# Predictions of a model fitted to DFT for possibly hypothetical materials (not first-principles results)

ML-r²SCAN predicts that PtSi$_3$O$_8$ (#65) (temperature: 300) has a mean lattice thermal conductivity with one isotope of each element at 300 K by the Boltzmann equation in r2SCAN of 55 W/(m K).

ML-r²SCAN gives BaMgGeAs$_2$ (#105) (temperature: 300) a mean lattice thermal conductivity with one isotope of each element at 300 K by the Boltzmann equation in r2SCAN of 1.75 W/(m K).

ML-r2SCAN+rVV10 predicts that Cs$_2$GeTe$_2$S (#12) has a mean lattice thermal conductivity with one isotope of each element at 300 K by the Boltzmann equation in r2SCAN of 0.37 W/(m K).

ML-r²SCAN gives Na$_6$PbO$_5$ (sodium lead oxide) (#107) (temp. 300 K) an isotopically pure lattice thermal conductivity of 3.00 W/(m K).

ML-r²SCAN gives Na6SrCl8 (Fm-3m) a mean lattice thermal conductivity with one isotope of each element at 300 K by the Boltzmann equation in r2SCAN of 1.33 W/(m K).

ML-r²SCAN predicts that SrGeSeO$_6$ (#149) (temp. 300 K) has an isotopically pure lattice thermal conductivity of 11.0 W/(m K).

ML-r²SCAN predicts that Fr$_4$LuNbO$_8$ (francium lutetium niobium oxide) (#85) (temp. 300 K) has an isotopically pure lattice thermal conductivity of 0.99 W/(m K).

ML-r2SCAN+rVV10 predicts that the Ba-Sr-Bi compound Ba$_2$SrBi$_2$ (#164) (temp. 300 K) has an isotopically pure lattice thermal conductivity of 0.90 W/(m K).

ML-r²SCAN gives Ho$_4$Tl$_2$Bi$_6$I$_3$ClO$_{16}$ (#123) (temp. 300 K) an isotopically pure lattice thermal conductivity of 2.83 W/(m K).

ML-r²SCAN gives La$_3$NiAlS$_7$ (lanthanum nickel aluminum sulfide) (#173) (temp. 300 K) an isotopically pure lattice thermal conductivity of 1.73 W/(m K).

ML-r2SCAN+rVV10 gives HgTe$_2$ (mercury telluride) (#154) (temperature: 300) a mean lattice thermal conductivity with one isotope of each element at 300 K by the Boltzmann equation in r2SCAN of 0.60 W/(m K).

ML-r2SCAN+rVV10 predicts that BaSrLaBiO6 (P-1) has a mean lattice thermal conductivity with one isotope of each element at 300 K by the Boltzmann equation in r2SCAN of 1.55 W/(m K).